Surrogate-model predictions

[estimated r²SCAN+rVV10] Amm2 BaTiO3(010) on P21/m Bi2In4S9(001): work of separation = 1.02 J/m²
[estimated r²SCAN+rVV10] TiO(201) on a tetragonal HfO2(001) substrate (remark: this method failed a lab check: work of separation): work of separation = 1.82 J/m²